ML estimates (not calculations)

Calculations on GaRuIr in Cmcm with ML-r²SCAN yield a 550 nm reflectance of 59.1 %.